Estimates, from a fitted model

Columns: ML-estimated electron effective mass [free electron masses]; ML-estimated total thermal conductivity [W/(m K)]
Cd0.55Ca0.6In1.7Sn0.15O4 = 0.26 2.95
SrMg3Te4 = 0.41 1.95
K3ZnAs3Sn = 0.23 1.04
GeN = 0.45 51
LuBr2 = 1.0 2.59
AlAg2F5 = 0.63 1.36
Ca1.15In1.7Si0.138Ge0.012O4 = 0.35 2.82
Zn2C = 0.17 13.6
Tl3BiSe3 = 0.28 0.312
SeO = 0.68 3.74
Zn3.57Cd0.43Se4 = 0.14 4.91
H2Te = 0.55 4.76
Sr0.93La0.07PtO3 (Pnma) = 1.7 3.69